Ca1 F1 Li1 Se1 (#62)
functional: ML-HSE06 hybrid DFT
estimated band-gap energy: 4.2 eV

cubic InSb(110)/tetragonal Bi2OS2(001) interface
functional: ML-r²SCAN+rVV10 with HSE06 band edges
valence band offset Ev(InSb) − Ev(Bi2OS2): 1.0 eV

Pm-3m TiIr3(100) on I-42d CdSnP2(101)
functional: ML-r²SCAN+rVV10
remark: this method failed a lab check
ideal work of separation (W_sep): 3.3 J m-2

B4 Mg1 O7 (100) surface (#63), from the bulk band edges
functional: ML-r²SCAN+U
ionization potential: 10.1 eV